# Surrogate-model predictions for real and hypothetical materials (not first-principles results)

crystal & space group & functional & remark & highest zone-center phonon frequency [cm-1] \\
\hline
rhombohedral manganese aluminum iron silicide Mn$_3$Al$_4$FeSi$_4$ & R3m, no. 160 & ML-r2SCAN & without LO-TO splitting & 472 \\